Surrogate-model predictions for materials that may not exist.

MnSnS(110) [P213] was studied in ML-r2SCAN+rVV10, where its surface energy σ equals 0.7 J/m^2.

Cs2NaSc3F12 [R-3m] was studied in ML-DFT-HSE06, where its predicted Eg equals 8.6 eV.

Within an ML model of the study of a defect (r2SCAN, against HSE06's band edges), an iodine-for-selenium substitution (I_Se) in Na4Zn3Se5 [Pnma] (remark: further charges may be stable) is found to have an energy of formation of the defect with the Fermi energy at the gap centre, in the growth limit that favours it of 0.6 eV.

K2ZrSc2Pa2SiSe7 [P3] was studied in ML-r2SCAN+rVV10, where its formation energy from the elements equals -1.6 eV/atom.